NbPtSi contact to GaAs (001)
functional: ML-r2SCAN with HSE06 band edges
remark: this method failed a lab check
p-type SBH: 0.53 eV

La₃Sn₇ contact to ZnS (001)
functional: ML-r2SCAN with HSE06 band edges
remark: this method failed a lab check
p-type SBH: 2.48 eV